Estimated by a model fitted to DFT

4H-SiC, 1NN complex of the Pd_Si substitutional defect with substitutional Ge on the Si site | ML-estimated HSE06 (remark: shallow levels aren't counted) | +1/0 ionization level above the VBM 0.24 eV
α-quartz SiO2, vacancy of O next to interstitial Si | ML-HSE06 | stabilization energy of the pair in v_O(0) + Si_i(+1) → v_O–Si_i(+1) 2.56 eV